According to ML-r2SCAN, LiCa2Si3 (Fddd) has a permittivity at 633 nm (ε1) of 12.1.
According to ML-r2SCAN, Au4Sn (I4/m) has a cohesive energy with spin-orbit coupling of 3.48 eV/atom.